At the ML-r²SCAN+rVV10 level, the (10-11) surface of Mg3ZnPo4 in P3m1 shows an ionization potential (IP) of 5.29 eV.
According to ML-DFT (r2SCAN), CoMnO3 (100) in #62 has an ionization potential (IP) of 5.66 eV.
At the ML-r²SCAN+rVV10 level, Ca5MgSe6 (10-1) in #12 shows an ionization potential (IP) of 5.07 eV.
At the ML-DFT (r2SCAN) level, the (001) surface of PbTh3S8 in P4/nbm shows an ionization potential (IP) of 5.76 eV.
According to ML-r²SCAN+rVV10, FrTiSe2 (100) in #15 has an ionization potential (IP) of 3.13 eV.
According to ML-DFT (r2SCAN), CdNpO4 (101) in #65 has an ionization potential (IP) of 5.93 eV.
According to ML-DFT (r2SCAN), TlAlSe3 (121) in #62 has an ionization potential (IP) of 5.60 eV.
At the ML-DFT (r2SCAN) level, La5YAl6O18 (20-21) in #150 shows an ionization potential (IP) of 6.31 eV.
According to ML-DFT (r2SCAN), SrLa2Ga2O7 (001) in #139 has an ionization potential (IP) of 4.53 eV.
According to ML-r²SCAN+rVV10, the (10-10) surface of CdV2O6 in P-62m has an ionization potential (IP) of 8.32 eV.
At the ML-r²SCAN+rVV10 level, TaNb2Ge6N13 (131) in #12 shows an ionization potential (IP) of 5.62 eV.
According to ML-DFT (r2SCAN), ZrAs2O6F2 (0001) in #164 has an ionization potential (IP) of 9.04 eV.
According to ML-r²SCAN+rVV10, Sc2Ag3GeSbSe7 (11-20) in #160 has an ionization potential (IP) of 5.09 eV.
At the ML-DFT (r2SCAN) level, Sc2HfSiO4(PO4)2 (010) in #74 shows an ionization potential (IP) of 7.56 eV.
At the ML-r²SCAN+rVV10 level, Sr3GaN3 (100) in #14 shows an ionization potential (IP) of 2.04 eV.
According to ML-DFT (r2SCAN), GeCr2O8 (010) in #13 has an ionization potential (IP) of 8.83 eV.